Estimates from a network trained on simulations (not first-principles results)

According to ML-DFT-r2SCAN, LaScAs3H3O9 (P63/m, No. 176) (remark: without LO-TO splitting) has a highest-frequency Γ mode without LO–TO splitting of 2936 cm-1.

According to ML-DFT-r2SCAN, Ba2SrAl2P4 (P21/m) (remark: without LO-TO splitting) has a highest-frequency Γ mode without LO–TO splitting of 423 cm-1.

According to ML-DFT-r2SCAN, Zn3CdP2H2O10 (Pnnm, No. 58) (remark: without LO-TO splitting) has a highest-frequency Γ mode without LO–TO splitting of 3206 cm-1.

According to ML-DFT-HSE06, Cs2Tl8AsAl9Ge10O40 (P-4, No. 81) (remark: without LO-TO splitting) has a highest-frequency Γ mode without LO–TO splitting of 1001 cm-1.

According to ML-r²SCAN+rVV10, NH3OF4 (P1, No. 1) (remark: without LO-TO splitting) has a highest-frequency Γ mode without LO–TO splitting of 3775 cm-1.

At the ML-r²SCAN+rVV10 level, Li16Pd7PtBr48 (Cm, No. 8) (remark: without LO-TO splitting) shows a highest-frequency Γ mode without LO–TO splitting of 346 cm-1.

At the ML-DFT-r2SCAN level, RhNbO4 (I41md, No. 109) (remark: without LO-TO splitting) shows a highest-frequency Γ mode without LO–TO splitting of 817 cm-1.

At the ML-DFT-r2SCAN level, Ba2GdScTe3O13 (C2/c, No. 15) (remark: without LO-TO splitting) shows a highest-frequency Γ mode without LO–TO splitting of 765 cm-1.